Surrogate-model predictions

Crystal & Method & Remark & Work per unit area to separate the interface into two free surfaces [J/m²] \\
\hline
C2/m cobalt monogermanide (110)/P21/m molybdenum ditelluride (001) interface & ML-estimated r2SCAN+rVV10 & - & 1.23 \\
Cmcm hafnium digermanide (010)/Fm-3m calcium selenide (100) interface & ML-estimated r2SCAN+rVV10 & this method failed a lab check: work of separation & 0.56 \\
P6/mmm ZrB2(10-11) on Fddd RuAl2(001) & ML-estimated r2SCAN+rVV10 & this method failed a lab check: work of separation & 3.37 \\
P4132 Ta3Al2C(110) on P213 OsSi(110) & ML-estimated r2SCAN+rVV10 & this method failed a lab check: work of separation & 4.72 \\